| compound | theory | remark | electron barrier from the first layer into the second [eV] |
|---|---|---|---|
| β-Al0.5In0.5GaO3/β-In0.25Ga1.75O3 on β-Al0.75Ga1.25O3(−201) | an ML model of a dielectric-dependent hybrid with spin–orbit coupling | this method failed a lab check | -0.11 |
| junction between KTa₀.₂₅Nb₀.₇₅O₃ and Ca₀.₅Pb₀.₅Zr₀.₅Sn₀.₅O₃, (001) orientation, at the in-plane lattice constant of KTaO₃ | an ML model of a dielectric-dependent hybrid with spin–orbit coupling | this method failed a lab check | 2.24 |
| junction between lanthanum gallate and PbTi₀.₂₅Ge₀.₇₅O₃, (001) orientation, at the in-plane lattice constant of AgTaO₃ | an ML model of a dielectric-dependent hybrid with spin–orbit coupling | this method failed a lab check | -1.97 |
| junction between K₀.₅Ag₀.₅NbO₃ and KTa₀.₅Nb₀.₅O₃, (001) orientation, at the in-plane lattice constant of SrTiO₃ | an ML model of a dielectric-dependent hybrid with spin–orbit coupling | this method failed a lab check | 0.19 |
| junction between potassium niobate and silver antimonate, (001) orientation, at the in-plane lattice constant of YLuO₃ | an ML model of a dielectric-dependent hybrid with spin–orbit coupling | this method failed a lab check | -1.32 |
| junction between β-AlIn₀.₂₅Ga₀.₇₅O₃ and β-Al₀.₅In₀.₅GaO₃, (−201) orientation, at the in-plane lattice constant of β-Ga₂O₃ | an ML model of a dielectric-dependent hybrid with spin–orbit coupling | this method failed a lab check | -0.53 |
| junction between β-Al₁.₂₅In₀.₂₅Ga₀.₅O₃ and β-Al₀.₅In₀.₂₅Ga₁.₂₅O₃, (−201) orientation, at the in-plane lattice constant of β-Al₀.₇₅Ga₁.₂₅O₃ | an ML model of a dielectric-dependent hybrid with spin–orbit coupling | this method failed a lab check | -0.51 |
| BaHf0.5Ti0.5O3/Sr0.5Pb0.5HfO3 on BaHf0.5Ti0.5O3(001) | an ML model of a dielectric-dependent hybrid with spin–orbit coupling | this method failed a lab check | 0.86 |
| junction between β-In₀.₂₅Ga₁.₇₅O₃ and β-Al₀.₇₅Ga₁.₂₅O₃, (010) orientation, at the in-plane lattice constant of β-Al₀.₂₅In₀.₂₅Ga₁.₅O₃ | an ML model of a dielectric-dependent hybrid with spin–orbit coupling | this method failed a lab check | 0.94 |
| junction between NaTa₀.₅Nb₀.₅O₃ and yttrium scandate, (001) orientation, at the in-plane lattice constant of PrScO₃ | an ML model of a dielectric-dependent hybrid with spin–orbit coupling | this method failed a lab check | 2.91 |
| CaZrO3/CaZr0.75Ti0.25O3 on SrTiO3(001) | an ML model of a dielectric-dependent hybrid with spin–orbit coupling | this method failed a lab check | -1.11 |
| β-Al0.5In0.5GaO3/β-Al1.5In0.25Ga0.25O3 on β-Al0.25Ga1.75O3(010) | an ML model of a dielectric-dependent hybrid with spin–orbit coupling | this method failed a lab check | 1.13 |
| junction between β-AlGaO₃ and β-Al₀.₇₅In₀.₂₅GaO₃, (010) orientation, at the in-plane lattice constant of β-Al₀.₂₅Ga₁.₇₅O₃ | an ML model of a dielectric-dependent hybrid with spin–orbit coupling | this method failed a lab check | -0.60 |
| junction between Ba₀.₅Pb₀.₅Sn₀.₅Ti₀.₅O₃ and LaSc₀.₅Lu₀.₅O₃, (001) orientation, at the in-plane lattice constant of KTaO₃ | an ML model of a dielectric-dependent hybrid with spin–orbit coupling | this method failed a lab check | 2.39 |
| BaSn0.25Ti0.75O3/SrHfO3 on LaScO3(001) | an ML model of a dielectric-dependent hybrid with spin–orbit coupling | this method failed a lab check | 2.42 |
| junction between lead metastannate and La₀.₅Bi₀.₅ScO₃, (001) orientation, at the in-plane lattice constant of KTa₀.₇₅Nb₀.₂₅O₃ | an ML model of a dielectric-dependent hybrid with spin–orbit coupling | this method failed a lab check | 1.03 |
| junction between β-In₀.₂₅Ga₁.₇₅O₃ and β-AlIn₀.₅Ga₀.₅O₃, (010) orientation, at the in-plane lattice constant of β-Al₁.₂₅Ga₀.₇₅O₃ | an ML model of a dielectric-dependent hybrid with spin–orbit coupling | this method failed a lab check | 0.23 |
| junction between sodium niobate and strontium stannate, (001) orientation, at the in-plane lattice constant of AgNbO₃ | an ML model of a dielectric-dependent hybrid with spin–orbit coupling | this method failed a lab check | 0.62 |
| junction between Sr₀.₅Pb₀.₅GeO₃ and sodium antimonate, (001) orientation, at the in-plane lattice constant of NaNbO₃ | an ML model of a dielectric-dependent hybrid with spin–orbit coupling | this method failed a lab check | 0.52 |
| junction between SrHf₀.₂₅Ge₀.₇₅O₃ and potassium tantalate, (001) orientation, at the in-plane lattice constant of CaTiO₃ | an ML model of a dielectric-dependent hybrid with spin–orbit coupling | this method failed a lab check | -1.21 |
| SrTiO3/Ba0.5Pb0.5TiO3 on CaZr0.5Ge0.5O3(001) | an ML model of a dielectric-dependent hybrid with spin–orbit coupling | this method failed a lab check | -0.19 |
| junction between SrZr₀.₂₅Sn₀.₇₅O₃ and LaGa₀.₂₅Sc₀.₇₅O₃, (001) orientation, at the in-plane lattice constant of SrHfO₃ | an ML model of a dielectric-dependent hybrid with spin–orbit coupling | this method failed a lab check | 1.62 |
| junction between β-Al₀.₇₅Ga₁.₂₅O₃ and β-AlIn₀.₅Ga₀.₅O₃, (001) orientation, at the in-plane lattice constant of β-Al₀.₅Ga₁.₅O₃ | an ML model of a dielectric-dependent hybrid with spin–orbit coupling | this method failed a lab check | -0.56 |
| junction between strontium hafnate and lanthanum scandate, (001) orientation, at the in-plane lattice constant of PrScO₃ | an ML model of a dielectric-dependent hybrid with spin–orbit coupling | this method failed a lab check | 0.32 |
| junction between PbZr₀.₂₅Ge₀.₇₅O₃ and SrZr₀.₂₅Sn₀.₇₅O₃, (001) orientation, at the in-plane lattice constant of PrScO₃ | an ML model of a dielectric-dependent hybrid with spin–orbit coupling | this method failed a lab check | 1.12 |
| junction between strontium hafnate and PbZr₀.₇₅Sn₀.₂₅O₃, (001) orientation, at the in-plane lattice constant of PbHf₀.₅Sn₀.₅O₃ | an ML model of a dielectric-dependent hybrid with spin–orbit coupling | this method failed a lab check | -1.76 |
| junction between barium stannate and potassium tantalate, (001) orientation, at the in-plane lattice constant of Ca₀.₅Pb₀.₅SnO₃ | an ML model of a dielectric-dependent hybrid with spin–orbit coupling | this method failed a lab check | 0.54 |
| junction between lead hafnate and KTa₀.₅Nb₀.₅O₃, (001) orientation, at the in-plane lattice constant of CaTiO₃ | an ML model of a dielectric-dependent hybrid with spin–orbit coupling | this method failed a lab check | -0.65 |
| junction between Sr₀.₅Pb₀.₅HfO₃ and strontium titanate, (001) orientation, at the in-plane lattice constant of SrSn₀.₅Ti₀.₅O₃ | an ML model of a dielectric-dependent hybrid with spin–orbit coupling | this method failed a lab check | -1.23 |
| junction between lead titanate and NaNb₀.₇₅Sb₀.₂₅O₃, (001) orientation, at the in-plane lattice constant of SrSnO₃ | an ML model of a dielectric-dependent hybrid with spin–orbit coupling | this method failed a lab check | -0.16 |
| β-Al1.25Ga0.75O3/β-Al0.75Ga1.25O3 on β-Al0.25Ga1.75O3(010) | an ML model of a dielectric-dependent hybrid with spin–orbit coupling | this method failed a lab check | -0.53 |
| junction between strontium hafnate and NaTa₀.₇₅Nb₀.₂₅O₃, (001) orientation, at the in-plane lattice constant of LSAT | an ML model of a dielectric-dependent hybrid with spin–orbit coupling | this method failed a lab check | -2.15 |